Estimates for ideal, clean interfaces

Within surrogate r2SCAN+rVV10, P4132 Mo3Al2C(100) on P41212 Ti5Si4(001) is found to have a work of separation W$_{sep}$ of 4.9 J/m².